Estimates for ideal, clean interfaces

ML-r²SCAN+rVV10 run on cubic yttrium monoselenide (100) on orthorhombic Ba2ZnAs2(110) (remark: this method failed a lab check: work of separation) finished: interfacial work of separation = 0.48 J m-2
ML-r²SCAN+rVV10 run on hexagonal LaCu2(10-10) on tetragonal tantalum dioxide (101) finished: interfacial work of separation = 2.09 J m-2
ML-r²SCAN+rVV10 run on tetragonal hafnium dihydride (112) on orthorhombic titanium monosilicide (210) finished: interfacial work of separation = 2.45 J m-2
ML-r²SCAN+rVV10 run on hexagonal YGa2(10-11) on trigonal SrZn2P2(0001) (remark: this method failed a lab check: work of separation) finished: interfacial work of separation = 1.33 J m-2
ML-r²SCAN+rVV10 run on P63/mcm Sc5Ge3(10-10) on P63/mmc PdTe(10-10) finished: interfacial work of separation = 2.54 J m-2
ML-r²SCAN+rVV10 run on P6/mmm CoSn(0001) on P-3m1 La2O3(0001) (remark: this method failed a lab check: work of separation) finished: interfacial work of separation = 1 J m-2
ML-r²SCAN+rVV10 run on rhombohedral RbTmS2(10-14) on monoclinic vanadium tetrasulfide (11-1) finished: interfacial work of separation = 0.38 J m-2
ML-r²SCAN+rVV10 run on cubic gallium phosphide (100) on cubic gallium nitride (100) finished: interfacial work of separation = 2.81 J m-2
ML-r²SCAN+rVV10 run on cubic zinc aluminate (110) on rock-salt lithium fluoride (100) finished: interfacial work of separation = 0.75 J m-2
ML-r²SCAN+rVV10 run on P4/nmm PbBrF(001) on F-43m SiC(110) finished: interfacial work of separation = 0.44 J m-2
ML-r²SCAN+rVV10 run on Cu(111) on Si-ended CoSi(111) (FeSi structure) (remark: this method has passed no lab check, and failed one on pairs that react) finished: interfacial work of separation = 3.19 J m-2
ML-r²SCAN+rVV10 run on P63/mmc Nb4AlC3(0001) on P-6m2 TaN(10-11) finished: interfacial work of separation = 4.61 J m-2
ML-r²SCAN+rVV10 run on cubic SrHg(110) on fluorite-type PtIn2(110) finished: interfacial work of separation = 1.65 J m-2
ML-r²SCAN+rVV10 run on Heusler Co2FeSi(110) on sulvanite-type copper vanadium selenide (110) (remark: this method failed a lab check: work of separation) finished: interfacial work of separation = 1.49 J m-2
ML-r²SCAN+rVV10 run on P63/mcm Nb5N6(0001) on Pm-3m YbIn(110) finished: interfacial work of separation = 2.08 J m-2
ML-r²SCAN+rVV10 run on hexagonal hafnium diboride (10-11) on hexagonal chromium aluminum carbide (10-10) finished: interfacial work of separation = 2.4 J m-2
ML-r²SCAN+rVV10 run on titanium disilicide (001) (Cmcm) on γ′-Cu3Al(100) finished: interfacial work of separation = 2.74 J m-2
ML-r²SCAN+rVV10 run on cubic silicon(100) on rhombohedral potassium lutetium sulfide (10-11) finished: interfacial work of separation = 1.04 J m-2
ML-r²SCAN+rVV10 run on CsCl-type HoHg(100) on cubic silicon(110) (remark: this method failed a lab check: work of separation) finished: interfacial work of separation = 3.21 J m-2
ML-r²SCAN+rVV10 run on CaFe2O4-type strontium yttrium oxide (001) on cubic zinc aluminate (110) finished: interfacial work of separation = 1.85 J m-2
ML-r²SCAN+rVV10 run on fcc nickel(111) on cubic lead sulfide (100) (remark: this method failed a lab check: work of separation) finished: interfacial work of separation = 2.01 J m-2
ML-r²SCAN+rVV10 run on tetragonal potassium tetrafluoroaluminate (001) on orthorhombic K2PtS2(001) finished: interfacial work of separation = 0.77 J m-2
ML-r²SCAN+rVV10 run on I4/mcm Co2B(110) on P6222 NbSi2(0001) finished: interfacial work of separation = 4.69 J m-2
ML-r²SCAN+rVV10 run on Fm-3m RbI(110) on R-3m RbDyO2(10-14) finished: interfacial work of separation = 0.35 J m-2
ML-r²SCAN+rVV10 run on WC-type zirconium monotelluride (11-20) on fcc gold(111) finished: interfacial work of separation = 1.83 J m-2
ML-r²SCAN+rVV10 run on tetragonal FeNi(101) on cubic barium stannate (100) (remark: this method failed a lab check: work of separation) finished: interfacial work of separation = 2.2 J m-2
ML-r²SCAN+rVV10 run on Re(0001) on Mo-ended Mo2B(001) (CuAl2 structure) (remark: this method has passed no lab check, and failed one on pairs that react) finished: interfacial work of separation = 5.78 J m-2
ML-r²SCAN+rVV10 run on tetragonal Nb5Se4(110) on tetragonal Ta3B2(111) finished: interfacial work of separation = 2.66 J m-2
ML-r²SCAN+rVV10 run on cubic MgAg(110) on tetragonal copper zinc germanium sulfide (110) (remark: this method failed a lab check: work of separation) finished: interfacial work of separation = 0.9 J m-2
ML-r²SCAN+rVV10 run on tetragonal tin(100) on rhombohedral germanium telluride (11-20) (remark: this method failed a lab check: work of separation) finished: interfacial work of separation = 0.69 J m-2
ML-r²SCAN+rVV10 run on B2 TbMg(110) on orthorhombic chrome carbide (001) finished: interfacial work of separation = 3.32 J m-2
ML-r²SCAN+rVV10 run on hexagonal Nb2AlC(0001) on AuCu3-type TmIn3(111) finished: interfacial work of separation = 3.24 J m-2